Machine-learning estimates, not calculations

surrogate HSE06 predicts that the Ag_Sc-Al_Sc pair in cubic Sc2O3 (Ia-3) has a binding energy for Ag_Sc(-1) + Al_Sc(0) → Ag_Sc–Al_Sc(-1) of 0.4 eV.